Surrogate-model predictions for known or invented materials (not simulated directly):

At the ML-r2SCAN level, glassy Pb0.59Hf0.41O1.29N0.08 (remark: a learned potential made the glass) shows a static relative permittivity εr of 21.1. At the ML-r2SCAN level, glassy C81H8N11 (density 2.344 g/cm³) (remark: a learned potential made the glass) shows a static relative permittivity εr of 10.2. According to ML-r2SCAN, glassy In21Si54S25 (at.%) (remark: a learned potential made the glass) has a static relative permittivity εr of 17.4. According to ML-r2SCAN, glassy TiO2–Nb2O5–Ta2O5 (92.5 mol% TiO2, 5.9 mol% Nb2O5, 1.6 mol% Ta2O5) (remark: a learned potential made the glass) has a static relative permittivity εr of 31.5.